Learned estimates of DFT results for known or invented materials (not calculations).

Crystal; Functional; Unrelaxed interfacial cleavage energy [J/m²]
monolayer PdSe2 on Cu(111); ML-r2SCAN+rVV10; 1.87
single-layer phosphorene in contact with Ni(111); ML-r2SCAN+rVV10; 3.15
single-layer BiOI in contact with PdTe2; ML-r2SCAN+rVV10; 0.23
single-layer phosphorene in contact with As(0001); ML-r2SCAN+rVV10; 0.31
single-layer ZrS2 in contact with RuAl(110); ML-r2SCAN+rVV10; 1.99
single-layer SnS in contact with Ta(111); ML-r2SCAN+rVV10; 5.29
monolayer WSSe (Se side down) on TiS2; ML-r2SCAN+rVV10; 0.30
single-layer BiOBr in contact with Cu(110); ML-r2SCAN+rVV10; 0.55
monolayer BiOBr on PtTe; ML-r2SCAN+rVV10; 0.24
single-layer GeSe in contact with Fe(110); ML-r2SCAN+rVV10; 3.29
single-layer WSi2N4 in contact with Ru(11-20); ML-r2SCAN+rVV10; 0.87
single-layer GaTe in contact with Ti(10-11); ML-r2SCAN+rVV10; 3.16
monolayer HfSe2 on WSi2(110); ML-r2SCAN+rVV10; 0.77
single-layer HfSe2 in contact with NbSe2; ML-r2SCAN+rVV10; 0.26
single-layer PtTe2 in contact with As(0001); ML-r2SCAN+rVV10; 0.30
single-layer PbI2 in contact with HfSiS; ML-r2SCAN+rVV10; 0.23
single-layer α-In2Se3 (tetrahedral In down) in contact with Ir(100); ML-r2SCAN+rVV10; 2.89
single-layer SnSe in contact with TaS2; ML-r2SCAN+rVV10; 0.45
single-layer HfS2 in contact with HfSiS; ML-r2SCAN+rVV10; 0.26
single-layer PbI2 in contact with PdBi2; ML-r2SCAN+rVV10; 0.22
monolayer GaSe on Pd(110); ML-r2SCAN+rVV10; 1.24
single-layer GeS in contact with IrO2(110); ML-r2SCAN+rVV10; 2.77
single-layer WSi2N4 in contact with ZrSiS; ML-r2SCAN+rVV10; 0.32
single-layer HfSe2 in contact with Sn(100); ML-r2SCAN+rVV10; 0.40
single-layer ZrS2 in contact with Ni(111); ML-r2SCAN+rVV10; 1.60
monolayer h-BN on Ti2CCl2; ML-r2SCAN+rVV10; 0.26
single-layer WS2 in contact with ZrN(100); ML-r2SCAN+rVV10; 1.05
monolayer WSi2N4 on TaC(100); ML-r2SCAN+rVV10; 0.44
single-layer PdS2 in contact with Au(100); ML-r2SCAN+rVV10; 0.79
single-layer SnS2 in contact with Fe(110); ML-r2SCAN+rVV10; 5.84
monolayer PdSe2 on Cu3Au(111); ML-r2SCAN+rVV10; 1.46